Machine-learning estimates, not calculations

1. zincblende zinc sulfide, vacancy-assisted diffusion of substitutional Li on Zn sites, charge state -3: ML-estimated HSE06 hybrid DFT migration barrier 1.19 eV
2. ZrO2 (P21/c), Ru migration by the interstitial mechanism, monoclinic, charge 0: ML-estimated HSE06 hybrid DFT migration barrier 2.48 eV
3. rhombohedral yttrium oxyfluoride, B hopping between interstitial positions, charge state +1: ML-HSE06 hybrid DFT migration barrier 1 eV
4. monoclinic hafnium oxide, vanadium hopping between interstitial positions, charge state +1: ML-estimated r2SCAN meta-GGA migration barrier 2.82 eV
5. InGaZnO4 (P2/m), Co migration by the interstitial mechanism, ordered crystalline, charge +1: ML-predicted HSE06 hybrid DFT migration barrier 0.42 eV
6. zincblende gallium antimonide, C hopping between interstitial positions, charge state -2: surrogate r2SCAN meta-GGA migration barrier 0.74 eV
7. fcc aluminum, vacancy-assisted diffusion of substitutional N on Al sites: ML-predicted r2SCAN meta-GGA migration barrier 1.47 eV
8. zincblende boron arsenide, I hopping between interstitial positions, charge state +3: ML-predicted HSE06 hybrid DFT migration barrier 2.77 eV
9. AlN (P63mc), Ti migration by the interstitial mechanism, wurtzite, charge +4: ML-predicted HSE06 hybrid DFT migration barrier 2.14 eV
10. fluorite-type calcium fluoride, Ta hopping between interstitial positions, charge state +3: ML-estimated HSE06 hybrid DFT migration barrier 2.47 eV
11. CdTe (F-43m), W migration by the interstitial mechanism, zinc-blende, charge +3: ML-predicted HSE06 hybrid DFT migration barrier 1.27 eV
12. bixbyite indium oxide, vacancy-assisted diffusion of substitutional C on O sites, charge state 0: ML-predicted r2SCAN meta-GGA migration barrier 2.05 eV